# Properties predicted by machine learning for known or invented materials (not simulated directly)

Q: What does ML-DFT-r2SCAN give for Cs2GdTiP3O12 (space group Cc, monoclinic)?
A: The isotropic average of the lattice thermal conductivity tensor at 300 K without isotopic disorder (phonon Boltzmann equation, r2SCAN meta-GGA) is 1.08 W/m·K.

Task: estimate the ML-r²SCAN+rVV10 result for Ga2BeSiAs4 (space group I-42m, tetragonal) (temperature: 300).
Answer: isotropic average of the lattice thermal conductivity tensor at 300 K without isotopic disorder (phonon Boltzmann equation, r2SCAN meta-GGA) 49 W/m·K

Q: What does ML-DFT-r2SCAN give for Ba20OTe19 (space group P-1, triclinic) (at 300 K)?
A: The phonon thermal conductivity of the isotopically pure crystal is 1.31 W/m·K.

Task: estimate the ML-r²SCAN+rVV10 result for SrCd2Se3 (space group Cc, monoclinic) (at 300 K).
Answer: phonon thermal conductivity of the isotopically pure crystal 0.78 W/m·K

Task: estimate the ML-DFT-r2SCAN result for Sr3PbO4 (space group Pm-3m, cubic).
Answer: isotropic average of the lattice thermal conductivity tensor at 300 K without isotopic disorder (phonon Boltzmann equation, r2SCAN meta-GGA) 4.0 W/m·K

Task: estimate the ML-DFT-r2SCAN result for Sr2OS (space group Pmmn, orthorhombic).
Answer: isotropic average of the lattice thermal conductivity tensor at 300 K without isotopic disorder (phonon Boltzmann equation, r2SCAN meta-GGA) 4.9 W/m·K

Task: estimate the ML-DFT-r2SCAN result for Au5Rb4Fr (space group P4/mmm, tetragonal) (at 300 K).
Answer: phonon thermal conductivity of the isotopically pure crystal 0.47 W/m·K

Q: What does ML-DFT-r2SCAN give for PtNF (space group P21/c)?
A: The isotropic average of the lattice thermal conductivity tensor at 300 K without isotopic disorder (phonon Boltzmann equation, r2SCAN meta-GGA) is 26.7 W/m·K.

Q: What does ML-r²SCAN+U give for MnNi2Si2O7 (space group R-3m, rhombohedral) (at 300 K)?
A: The phonon thermal conductivity of the isotopically pure crystal is 6.9 W/m·K.

Q: What does ML-DFT-r2SCAN give for InAl7O12 (space group P-1) (at 300 K)?
A: The phonon thermal conductivity of the isotopically pure crystal is 14.1 W/m·K.

Q: What does ML-r²SCAN+U give for Rb3La6Gd12VO33 (space group P31) (at 300 K)?
A: The phonon thermal conductivity of the isotopically pure crystal is 2.32 W/m·K.

Task: estimate the ML-DFT-r2SCAN result for lanthanum cobaltite (space group P2_1/m, monoclinic) (at 300 K).
Answer: phonon thermal conductivity of the isotopically pure crystal 5.8 W/m·K

Q: What does ML-DFT-r2SCAN give for Rb4CaMg3H12 (space group Cm)?
A: The isotropic average of the lattice thermal conductivity tensor at 300 K without isotopic disorder (phonon Boltzmann equation, r2SCAN meta-GGA) is 3.04 W/m·K.

Task: estimate the ML-DFT-r2SCAN result for La2RaH8 (space group I-4m2, tetragonal) (at 300 K).
Answer: phonon thermal conductivity of the isotopically pure crystal 6.2 W/m·K

Q: What does ML-DFT-r2SCAN give for YSc(VO4)2 (space group I-4m2) (at 300 K)?
A: The phonon thermal conductivity of the isotopically pure crystal is 2.84 W/m·K.

Task: estimate the ML-r²SCAN+rVV10 result for SrAg2SeS (space group I4cm) (at 300 K).
Answer: phonon thermal conductivity of the isotopically pure crystal 0.56 W/m·K

Task: estimate the ML-r²SCAN+U result for CaMn5InFe2O11 (space group P1) (at 300 K).
Answer: phonon thermal conductivity of the isotopically pure crystal 4.1 W/m·K

Task: estimate the ML-DFT-r2SCAN result for La2UO6 (space group P2/c) (temperature: 300).
Answer: isotropic average of the lattice thermal conductivity tensor at 300 K without isotopic disorder (phonon Boltzmann equation, r2SCAN meta-GGA) 3.9 W/m·K

Task: estimate the ML-DFT-r2SCAN result for Al4Si33C36 (space group P1, triclinic).
Answer: isotropic average of the lattice thermal conductivity tensor at 300 K without isotopic disorder (phonon Boltzmann equation, r2SCAN meta-GGA) 220 W/m·K

Task: estimate the ML-r²SCAN+rVV10 result for Ga4Sb2TeS4 (space group P2).
Answer: isotropic average of the lattice thermal conductivity tensor at 300 K without isotopic disorder (phonon Boltzmann equation, r2SCAN meta-GGA) 5.1 W/m·K

Task: estimate the ML-DFT-r2SCAN result for Sr2YTaO6 (space group I4/m) (at 300 K).
Answer: phonon thermal conductivity of the isotopically pure crystal 2.26 W/m·K

Q: What does ML-DFT-r2SCAN give for CaSe2O6 (space group P2_1/c, monoclinic)?
A: The isotropic average of the lattice thermal conductivity tensor at 300 K without isotopic disorder (phonon Boltzmann equation, r2SCAN meta-GGA) is 1.58 W/m·K.

Q: What does ML-r²SCAN+rVV10 give for Bi3SbTe3Se3 (space group P1, triclinic) (temperature: 300)?
A: The isotropic average of the lattice thermal conductivity tensor at 300 K without isotopic disorder (phonon Boltzmann equation, r2SCAN meta-GGA) is 1.24 W/m·K.

Q: What does ML-DFT-r2SCAN give for InRa3P3 (space group Cmce, orthorhombic)?
A: The isotropic average of the lattice thermal conductivity tensor at 300 K without isotopic disorder (phonon Boltzmann equation, r2SCAN meta-GGA) is 0.99 W/m·K.